Estimated by a model fitted to DFT

{"formula": "Cr₃Si(110) on a ZrRh₃(110) substrate", "xc": "surrogate r²SCAN+rVV10", "separation work [J/m²]": 5.57}
{"formula": "V₃B₂(100) on a Mg₂SiO₄(101) substrate", "xc": "surrogate r²SCAN+rVV10", "remark": "this method failed a lab check: work of separation", "separation work [J/m²]": 2.83}